Approximate values from a learned model for possibly hypothetical materials (not calculations).

ML-HSE06 hybrid DFT run on Ag2MgSiSe3S [Cm], Se vacancy (remark: further charges may be stable) finished: acceptor ionization energy (0/-) = 1.53 eV
ML-HSE06 hybrid DFT run on Ge5Si11 [P1], As on Ge's site (remark: further charges may be stable) finished: acceptor ionization energy (0/-) = 1.30 eV
ML-DD-RSH-CAM run on trigonal BAlN2 [P3m1], vacant nitrogen site (Va_N) (remark: further charges may be stable) finished: acceptor ionization energy (0/-) = 5.19 eV
ML-r2SCAN with HSE06 band edges run on Mg2VN3 [Cmc21], C on N's site (remark: further charges may be stable) finished: acceptor ionization energy (0/-) = 1.37 eV